Properties predicted by machine learning for possibly hypothetical materials

ML-DFT (r2SCAN) run on VPt3 on CdZnTe2(110) finished: interface energy = 0.87 J/m²
ML-DFT (r2SCAN) run on film of YRh₂ on diamond(001) finished: interface energy = 3.95 J/m²